Estimated by a model fitted to DFT

I4/m Ba2CaWO6(101) on Cmcm CsCuO(010); ML-r²SCAN+rVV10; interface separation energy 1.1 J/m²
1T-PtTe2 (0001) on rhombohedral TlBiS2 (0001); ML-r²SCAN+rVV10 (remark: this method failed a lab check: work of separation); interface separation energy 0.3 J/m²
rock-salt ThGe (100) on hexagonal SrAgP (10-10); ML-r²SCAN+rVV10 (remark: this method failed a lab check: work of separation); interface separation energy 1.2 J/m²
hexagonal Ho (0001) on t-ZrO2 (101); ML-r²SCAN+rVV10 (remark: this method failed a lab check: work of separation); interface separation energy 2.2 J/m²
Cd (0001) on Si2N2O (110) (sinoite structure); ML-r²SCAN+rVV10 (remark: this method failed its lab check); work of interfacial separation per unit area 0.9 J/m²
P63/mmc LiO(11-20) on Ama2 Sr2GeSe4(010); ML-r²SCAN+rVV10; interface separation energy 1 J/m²
body-centered cubic Na (100) on cubic CaO (100); ML-r²SCAN+rVV10 (remark: this method failed a lab check: work of separation); interface separation energy 0.3 J/m²
Fm-3m Ni(111) on Fm-3m PbS(100); ML-r²SCAN+rVV10 (remark: this method failed a lab check: work of separation); interface separation energy 2 J/m²
cubic ScAuSn (110) on monoclinic ZrSe3 (001); ML-r²SCAN+rVV10; interface separation energy 1.2 J/m²
hexagonal Ho (10-10) on cubic Cu3Au (100); ML-r²SCAN+rVV10; interface separation energy 3.2 J/m²
tetragonal Zr2Ni (110) on trigonal HfTe2 (0001); ML-r²SCAN+rVV10; interface separation energy 1.7 J/m²
orthorhombic YGe (111) on orthorhombic PtGe (101); ML-r²SCAN+rVV10; interface separation energy 2.4 J/m²
CsCl-type HoRh (111) on cubic AlAs (100); ML-r²SCAN+rVV10 (remark: this method failed a lab check: work of separation); interface separation energy 2.9 J/m²
tetragonal Fe2B (211) on cubic V3Ge (100); ML-r²SCAN+rVV10; interface separation energy 4.1 J/m²
body-centered cubic Ta (110) on C-type Lu2Si2O7 (010); ML-r²SCAN+rVV10 (remark: this method failed a lab check: work of separation); interface separation energy 1.5 J/m²
I4/mmm Mn2Au(103) on I4/mmm In(101); ML-r²SCAN+rVV10; interface separation energy 1.9 J/m²